Task: estimate the ML-r2SCAN with HSE06 band edges result for Nd on K's site in K2UO4 [I4/mmm] (remark: further charges may be stable; 4f levels left out).
Answer: (+1/0) defect level above the top of the valence band 3.18 eV

Q: What does ML-r2SCAN with HSE06 band edges give for the point defect W_Ca in CaCuO₅As [#19] (remark: further charges may be stable)?
A: The (+1/0) defect level above the top of the valence band is 2.07 eV.

Q: What does ML-HSE06 give for interstitial Ca in CaMg2SnS4 [C2/c] (remark: further charges may be stable)?
A: The (+1/0) defect level above the top of the valence band is 1.83 eV.

Task: estimate the ML-r2SCAN with HSE06 band edges result for the point defect Pr_Mg in HgMg₃S₄ [#215] (remark: further charges may be stable; 4f levels left out).
Answer: (+1/0) defect level above the top of the valence band 2.84 eV

Task: estimate the ML-r2SCAN with HSE06 band edges result for Mo vacancy in CaHgMo2O8 [P-1] (remark: further charges may be stable).
Answer: (+1/0) defect level above the top of the valence band 1.28 eV

Task: estimate the ML-r2SCAN+rVV10 with HSE06 band edges result for Fe on Zn's site in ZnIn2TeSe3 [P1] (remark: further charges may be stable).
Answer: (+1/0) defect level above the top of the valence band 0.45 eV

Q: What does ML-r2SCAN+rVV10 with HSE06 band edges give for the point defect Cl_S in Sn₂Se₃S [#5] (remark: further charges may be stable)?
A: The (+1/0) defect level above the top of the valence band is 1.50 eV.

Q: What does ML-r2SCAN with HSE06 band edges give for the point defect Cl_Se in AgBaSeF [#129] (remark: further charges may be stable)?
A: The (+1/0) defect level above the top of the valence band is 1.98 eV.

Q: What does ML-r2SCAN+rVV10 with HSE06 band edges give for the point defect Tm_Cd in BaCd₂MgSe₄ [#121] (remark: further charges may be stable; 4f levels left out)?
A: The (+1/0) defect level above the top of the valence band is 2.15 eV.

Task: estimate the ML-HSE06 result for the point defect V_O in TaBa₅SbO₁₀ [#33] (remark: further charges may be stable).
Answer: (+1/0) defect level above the top of the valence band 2.86 eV

Q: What does ML-r2SCAN with HSE06 band edges give for the point defect P_C in antifluorite dimagnesium carbide (remark: further charges may be stable)?
A: The (+1/0) defect level above the top of the valence band is 1.38 eV.

Task: estimate the ML-r2SCAN with HSE06 band edges result for interstitial S in MgBe3S4 [R3m] (remark: further charges may be stable).
Answer: (+1/0) defect level above the top of the valence band 0.53 eV

Q: What does ML-DD-RSH-CAM give for the point defect V_Te in Ba₃BTe₃As [#148] (remark: further charges may be stable)?
A: The (+1/0) defect level above the top of the valence band is 1.77 eV.

Q: What does ML-HSE06 give for the point defect Sn_Bi in Bi₂OS₂ [#129] (remark: further charges may be stable)?
A: The (+1/0) defect level above the top of the valence band is 0.63 eV.

Q: What does ML-r2SCAN with HSE06 band edges give for the point defect Caᵢ in SnCaSr [#62] (remark: further charges may be stable)?
A: The (+1/0) defect level above the top of the valence band is 0.65 eV.

Task: estimate the ML-DD-RSH-CAM result for the point defect Te_Cd in Zn₃CdTe₄ [#115] (remark: further charges may be stable).
Answer: (+1/0) defect level above the top of the valence band 0.55 eV

Q: What does ML-r2SCAN with HSE06 band edges give for the point defect Liᵢ in lithium hexafluoroniobate [#148] (remark: further charges may be stable)?
A: The (+1/0) defect level above the top of the valence band is 6.32 eV.

Q: What does ML-r2SCAN with HSE06 band edges give for the point defect Au_Cu in CuCaP [#194] (remark: further charges may be stable)?
A: The (+1/0) defect level above the top of the valence band is 0.01 eV.

Q: What does ML-r2SCAN with HSE06 band edges give for N vacancy in ZnSiN2 [Pna21] (remark: further charges may be stable)?
A: The (+1/0) defect level above the top of the valence band is 3.65 eV.

Task: estimate the ML-r2SCAN with HSE06 band edges result for the point defect Cuᵢ in barium chromate [#63] (remark: further charges may be stable).
Answer: (+1/0) defect level above the top of the valence band 3.19 eV

Task: estimate the ML-HSE06 result for the point defect Hᵢ in Sc₃YSe₆ [#11] (remark: further charges may be stable).
Answer: (+1/0) defect level above the top of the valence band 1.12 eV

Q: What does ML-HSE06 give for Pr on Hg's site in HgCdO2 [R-3m] (remark: further charges may be stable; 4f levels left out)?
A: The (+1/0) defect level above the top of the valence band is 1.66 eV.

Task: estimate the ML-r2SCAN with HSE06 band edges result for interstitial Y in YMoO4 [P-1] (remark: further charges may be stable).
Answer: (+1/0) defect level above the top of the valence band 1.70 eV

Task: estimate the ML-HSE06 result for the point defect S_Se in Al₂ZnSeS₃ [#1] (remark: further charges may be stable).
Answer: (+1/0) defect level above the top of the valence band 0.22 eV